ordered AgCSe0.5S1.5 (space group C2, #5) by ML-HSE06 hybrid DFT → optical anisotropy Δn 0.490
amorphous Sc-La-O (cation ratio Sc:La = 77:23) by ML-r²SCAN+rVV10 (remark: a learned potential made the glass) → mean coordination of the cations 6.07